ML-DFT (r2SCAN) gives Ni alloyed with Mg (T = 750 K) an intergranular segregation free energy of -0.55 eV. ML-DFT (r2SCAN) predicts that Ta2Ni on InAlAs2(110) has an interfacial energy γ of 0.92 J/m^2. ML-r2SCAN on a learned potential's paths gives Y vacancy (V<sub>Y</sub>) diffusion in YTaO<sub>4</sub> in No. 13 (ion charge: 3, path: the easiest) a migration barrier of 2.60 eV. ML-DFT (r2SCAN) gives largely disordered Pb3Zr on amorphous HfO2 with 4.5 O/nm² between them (remark: a learned potential made the glass; this method failed a lab check) an effective work function of 4.16 eV. ML-r2SCAN+rVV10 with HSE06 band edges gives F-43m NbFeSb(110) covered by P6<sub>3</sub>/m Ba<sub>4</sub>Ta<sub>2</sub>O<sub>9</sub>(0001) a ΔE<sub>v</sub> (film relative to the substrate) of -2.90 eV. ML-r2SCAN, quasi-harmonic to first order predicts that SmTm9Bi2Pt2Sn7Ge2SiO42 in C2/m has an α<sub>V</sub>/3 at 300 K (r2SCAN) of 8.4 10⁻⁶/K. ML-r2SCAN+rVV10 predicts that non-crystalline Se<sub>51</sub>Ge<sub>34</sub>As<sub>15</sub> (remark: a learned potential made the glass) has a formation energy per atom (E<sub>form</sub>) of -0.11 eV per atom. ML-hybrid DFT (HSE06) predicts that a Cr<sub>Zn</sub> center in ZnSiAs<sub>2</sub> in No. 122 (remark: further charges may be stable) has an acceptor ionization energy (-/0) of 1.13 eV. ML-DFT (r2SCAN) predicts that the (011) surface of Ca<sub>4</sub>NbP<sub>3</sub>O<sub>14</sub> in No. 2 has a surface energy of 0.69 J/m^2. an ML model of a learned potential gives non-crystalline Ta<sub>0.37</sub>Si<sub>0.36</sub>Ti<sub>0.27</sub>O<sub>1.59</sub>N<sub>0.4</sub> a specific mass of 4.85 g/cm^3. ML-hybrid DFT (HSE06) predicts that an Al<sub>As</sub> center in LiMgAs in No. 187 (remark: further charges may be stable) has a (0/+) charge transition level above the VBM of 0.34 eV. an ML model of a learned potential gives non-crystalline Si<sub>0.81</sub>Y<sub>0.13</sub>Sc<sub>0.06</sub>O<sub>1.71</sub>N<sub>0.13</sub> a specific mass of 2.71 g/cm^3. ML-DFT (r2SCAN) predicts that the (010) surface of Mg4ZnP2 in Cmcm has a surface energy of 0.69 J/m^2. ML-DFT (r2SCAN) gives SrCa<sub>2</sub>B<sub>2</sub> in No. 15 a predicted bandgap energy of 0.00 eV. ML-r2SCAN+rVV10 gives Cs3Al2I9 in P-3m1 an average electron effective mass of 0.46 m_e. ML-r2SCAN+rVV10 gives Fd-3m Si(100) covered by P-6m2 NbN(10-10) (remark: this method failed a lab check) an interface separation energy of 1.83 J/m^2. ML-DFT (r2SCAN) predicts that a V<sub>La</sub><sup>×</sup> center in La<sub>2</sub>N<sub>2</sub>S in No. 15 (La-rich) has a defect formation energy of 4.86 eV. ML-HSE06 + spin-orbit coupling gives the interface of Cd<sub>0.3125</sub>Zn<sub>0.6875</sub>Se with Zn<sub>0.8125</sub>Cd<sub>0.1875</sub>S<sub>0.25</sub>Se<sub>0.75</sub> on Zn<sub>0.4375</sub>Mg<sub>0.5625</sub>Se(001) (remark: this method failed a lab check) a ΔE<sub>c</sub> (second layer relative to the first layer) of 0.14 eV. ML-DFT (r2SCAN) predicts that the (100) surface of CrCoRh<sub>2</sub> in No. 139 has a WF of 4.49 eV. ML-DFT (r2SCAN) predicts that amorphous Co46B28Al26 (remark: a learned potential made the glass; the modulus is about 15% above a fully relaxed glass's) has a modulus of elasticity of 196 GPa. ML-DFT (r2SCAN) gives MgCr3GaCu2S8 in P-1 an enthalpy of formation of -0.94 eV per atom. ML-r2SCAN+U+rVV10 gives Cs2MnCl6 in Fm-3m (at 300 K) a lattice thermal conductivity without isotope scattering of 1.05 W/(m·K). ML-r2SCAN+rVV10 gives Al(100)/monolayer MoTe<sub>2</sub> a work per unit area to rigidly separate the interface of 0.41 J/m^2. ML-DFT (r2SCAN) predicts that the (10-11) surface of Ti<sub>4</sub>AuSnN<sub>2</sub> in No. 187 has a WF of 3.81 eV.